Estimates for ideal, clean interfaces

## Pm-3m YPt3(110) on Pmc21 ScAlN2(010) [wurtzite (10-10)]
ML-estimated r²SCAN+rVV10 results
remark: this method failed a lab check: work of separation
interface separation energy: 2.71 J/m²

## I41/amd YSi2(001) on Fd-3m MgCu2(100)
ML-estimated r²SCAN+rVV10 results
interface separation energy: 2.63 J/m²

## tetragonal BaSe₃(101)/β-TeO₃(0001)
ML-estimated r²SCAN+rVV10 results
interface separation energy: 1.82 J/m²

## I4/mcm Ta2Ni(110) on P42/nmc ZrO2(100)
ML-estimated r²SCAN+rVV10 results
remark: this method failed a lab check: work of separation
interface separation energy: 2.6 J/m²

## P4/mmm FeNi(101) on Fm-3m DyH2(111)
ML-estimated r²SCAN+rVV10 results
interface separation energy: 2.31 J/m²

## cubic RuAl(100)/cubic TiW(110) [bcc (110)]
ML-estimated r²SCAN+rVV10 results
interface separation energy: 6.07 J/m²

## Ia-3 Gd2O3(110) on P21/m ZrSe3(001)
ML-estimated r²SCAN+rVV10 results
interface separation energy: 1.04 J/m²

## β-Ta₂N(112̄1̄)/hexagonal NbAu₂(101̄0)
ML-estimated r²SCAN+rVV10 results
interface separation energy: 4.75 J/m²

## tetragonal TiAl(001)/orthorhombic VB(010)
ML-estimated r²SCAN+rVV10 results
interface separation energy: 5.53 J/m²

## tetragonal Bi₂O₂Se(103)/cubic TlBr(110)
ML-estimated r²SCAN+rVV10 results
interface separation energy: 0.47 J/m²

## Pm-3m RuAl(100) on C2/m Ga2O3(100)
ML-estimated r²SCAN+rVV10 results
remark: this method failed a lab check: work of separation
interface separation energy: 2.46 J/m²

## Fd-3m ScNi2(111) on P4/mmm MnPt(110)
ML-estimated r²SCAN+rVV10 results
interface separation energy: 4.05 J/m²